| compound | space group | theory | strongest IR peak position [cm^-1] |
|---|---|---|---|
| rubidium beryllium vanadium oxide (RbBe2V3O10) | #15 | ML-r2SCAN | 786 |
| Ag2CaSiSeS3 | #1 | ML-r2SCAN | 489 |
| LiTiO5P | #2 | ML-r2SCAN | 856 |
| K2ZnGeSe2S2 | Pmn21 | ML-r2SCAN | 305 |
| ZnZrSb3F19 | #57 | ML-r²SCAN+rVV10 and r²SCAN | 529 |
| Be5Te4O | #71 | ML-r2SCAN | 557 |
| Ga2SiGeSe2 | #164 | ML-r²SCAN+rVV10 and r²SCAN | 290 |
| silver mercury gallium sulfide (AgHg2GaS4) | #31 | ML-r2SCAN | 269 |
| calcium indium telluride (CaIn2Te4) | #125 | ML-r²SCAN+rVV10 and r²SCAN | 137 |
| RbBaB3O6 | P6322 | ML-PBEsol+U | 1311 |
| Sr4Ca2Ga6Se15 | Pmn21 | ML-r2SCAN | 212 |
| lanthanum yttrium oxide (LaY3O6) | #160 | ML-r2SCAN | 290 |
| sodium tin chloride (Na2SnCl6) | #14 | ML-r²SCAN+rVV10 and r²SCAN | 272 |
| Sr2VO4Cl | Pbcm | ML-r2SCAN | 818 |
| lanthanum silver indium fluoride (LaAg2InF8) | #10 | ML-PBEsol+U | 303 |
| SiAs2Se4 | P42/m | ML-r²SCAN+rVV10 and r²SCAN | 369 |
| magnesium chromium fluoride (MgCrF5) | #15 | ML-r²SCAN+U and HSE06 | 591 |
| bismuth iron vanadium oxide (BiFeVO5) | #2 | ML-r²SCAN+U and HSE06 | 722 |
| WMoSeO3 | P-6m2 | ML-r²SCAN+rVV10 and r²SCAN | 527 |
| potassium sodium aluminum hydride (K7Na3Al4H22) | #1 | ML-r2SCAN | 953 |
| C10H24CdCl2As4S2 | #2 | ML-r²SCAN+rVV10 and r²SCAN | 1199 |
| BiBaO2F | P4mm | ML-r2SCAN | 242 |
| Zr2TiO6 | Pbcn | ML-r²SCAN+rVV10 and r²SCAN | 350 |
| Gd4Be5PtPb2O17 | P-1 | ML-r²SCAN and HSE06 | 697 |